Surrogate-model predictions

When P on W's site next to Zn on W's site in bulk 2H-WSe2 is calculated with ML-predicted HSE06 (remark: shallow levels aren't counted), the -1/-2 charge-state transition energy above the VBM is 0.78 eV.
We ran ML-predicted HSE06 on P substituting for Hf in the first coordination shell of the Zn_Zr substitutional defect in HfZrO4 (space group Pc) (an ordered alloy) (remark: shallow levels aren't counted) and found that its CBM-referenced depth of ε(+3/+2) is 5.28 eV.